Estimated by a model fitted to DFT

compound	theory	remark	work of separation per unit area [J/m²]
Fd-3m Ti2C(110) on P42/mnm FeGa3(101)	surrogate r2SCAN+rVV10	this method failed a lab check: work of separation	4.36
R3m NiS(10-11) on Pm-3m SrZrO3(100)	surrogate r2SCAN+rVV10	this method failed a lab check: work of separation	0.76
P-3m1 Ta2C(01-11) on Cmcm FeAl6(001)	surrogate r2SCAN+rVV10	-	3.12
Im-3m V(110) on R-3c RhF3(10-14)	surrogate r2SCAN+rVV10	this method failed a lab check: work of separation	5.72